Estimates for ideal, clean interfaces

Pm-3m NdHg(110) on P4/mmm NbRu(111); ML-predicted r2SCAN+rVV10; separation work: 3.3 J m⁻²
ε-GaSe (0001)/AlAsO4 (0001) junction; ML-predicted r2SCAN+rVV10; separation work: 0.3 J m⁻²
P6/mmm AlB2(10-12) on Pm-3m ScAl3(110); ML-predicted r2SCAN+rVV10; separation work: 2.5 J m⁻²
GdSb (100)/Nb4N5 (100) junction; ML-predicted r2SCAN+rVV10; separation work: 1.8 J m⁻²
R-3m PtCoO2(0001) on Pm-3m HfRu(110); ML-predicted r2SCAN+rVV10; separation work: 6.3 J m⁻²
LaRu2 (100)/GaAs (110) junction; ML-predicted r2SCAN+rVV10 (remark: this method failed a lab check: work of separation); separation work: 2 J m⁻²
P-6m2 TaN(11-20) on P-4m2 HgCdTe2(100) [zincblende (110)]; ML-predicted r2SCAN+rVV10 (remark: this method failed a lab check: work of separation); separation work: 1.8 J m⁻²
TiSe (10-10)/LiB3O5 (100) junction; ML-predicted r2SCAN+rVV10 (remark: this method failed a lab check: work of separation); separation work: 0.6 J m⁻²
TbMg (100)/Ti5Si3 (0001) junction; ML-predicted r2SCAN+rVV10; separation work: 2.7 J m⁻²
HfC (100)/MgGeP2 (001) junction; ML-predicted r2SCAN+rVV10 (remark: this method failed a lab check: work of separation); separation work: 1.7 J m⁻²
Al3Sc (111) in contact with rock salt-structured HfN (001); ML-predicted r2SCAN+rVV10 (remark: this method has passed no lab check, and failed one on pairs that react); ideal work of separation (W_sep): 2.1 J m⁻²
CuInSe2 (101)/MoSe2 (0001) junction; ML-predicted r2SCAN+rVV10; separation work: 0.2 J m⁻²